ML estimates for possibly hypothetical materials (not first-principles results).

tetragonal GdBi<sub>2</sub>Te<sub>4</sub>Cl (P4/mmm) (calculated at 300 K) was studied in ML-DFT (r2SCAN), where its phonon thermal conductivity for a grain size of 100 nm equals 1.1 W/m-K. Within ML-DFT (r2SCAN), monoclinic CdSrCl<sub>4</sub> (C2/c) (calculated at 300 K) is found to have a phonon thermal conductivity for a grain size of 100 nm of 0.8 W/m-K. orthorhombic FeNi<sub>2</sub> (Pnma) (calculated at 300 K) was studied in ML-DFT (r2SCAN), where its phonon thermal conductivity for a grain size of 100 nm equals 13 W/m-K. Ba3MnGe2O9 (P63mc) (at 300 K) was studied in ML-r²SCAN+U, where its phonon thermal conductivity for a grain size of 100 nm equals 2.6 W/m-K. Within ML-DFT (r2SCAN), tetragonal Ac<sub>13</sub>LuBi<sub>2</sub>O<sub>24</sub> (P-4) (calculated at 300 K) is found to have a phonon thermal conductivity for a grain size of 100 nm of 1.5 W/m-K. Within ML-DFT (r2SCAN), monoclinic SbAsSe (C2) (calculated at 300 K) is found to have a phonon thermal conductivity for a grain size of 100 nm of 1.8 W/m-K. orthorhombic CuGeON (Pmc2<sub>1</sub>) (calculated at 300 K) was studied in ML-DFT (r2SCAN), where its phonon thermal conductivity for a grain size of 100 nm equals 13 W/m-K. Within ML-DFT (r2SCAN), tetragonal Y<sub>10</sub>Si<sub>10</sub>Se<sub>4</sub>S<sub>6</sub>O<sub>25</sub> (I4/mmm) (calculated at 300 K) is found to have a phonon thermal conductivity for a grain size of 100 nm of 1.9 W/m-K. Within ML-r²SCAN+rVV10, tetragonal Al<sub>2</sub>SbP (P-4m2) (calculated at 300 K) is found to have a phonon thermal conductivity for a grain size of 100 nm of 14 W/m-K. Within ML-DFT (r2SCAN), orthorhombic BaSc<sub>2</sub>In<sub>2</sub>Se<sub>2</sub>S<sub>5</sub> (Cccm) (calculated at 300 K) is found to have a phonon thermal conductivity for a grain size of 100 nm of 1.2 W/m-K. Within ML-DFT (r2SCAN), tetragonal LiIn<sub>2</sub>YSe<sub>4</sub> (I-42m) (calculated at 300 K) is found to have a phonon thermal conductivity for a grain size of 100 nm of 1.1 W/m-K. SnMo4PbO16 (Cmmm) (at 300 K) was studied in ML-DFT (r2SCAN), where its phonon thermal conductivity for a grain size of 100 nm equals 2.8 W/m-K. Within ML-DFT (r2SCAN), MgCd2F6 (P21/c) (at 300 K) is found to have a phonon thermal conductivity for a grain size of 100 nm of 1.9 W/m-K. Within ML-DFT (r2SCAN), orthorhombic SrCuBi<sub>8</sub>Se<sub>8</sub>O<sub>14</sub> (Cmcm) (calculated at 300 K) is found to have a phonon thermal conductivity for a grain size of 100 nm of 0.9 W/m-K. Within ML-DFT (r2SCAN), trigonal In<sub>3</sub>Ge<sub>2</sub>Sb<sub>9</sub>Se (P3) (calculated at 300 K) is found to have a phonon thermal conductivity for a grain size of 100 nm of 1.4 W/m-K. NaLiCr2O4 (Cm) (at 300 K) was studied in ML-r²SCAN+U, where its phonon thermal conductivity for a grain size of 100 nm equals 10 W/m-K.